A fitted model's guesses for real and hypothetical materials (not calculations):

monoclinic Zr₄Ag₁₀Bi₆Pd₅O₃₀ in Cm | ML-r2SCAN | sum of infrared (IR) band intensities: 24964 km/mol
orthorhombic Ca₂CuF₆ in Cmce | ML-r²SCAN and HSE06 | sum of infrared (IR) band intensities: 2211 km/mol
LiSO2 in Cm | ML-r2SCAN | sum of infrared (IR) band intensities: 2168 km/mol
tetragonal Nb₂Co₂InSb in I4̄2d | ML-r2SCAN | sum of infrared (IR) band intensities: 4750 km/mol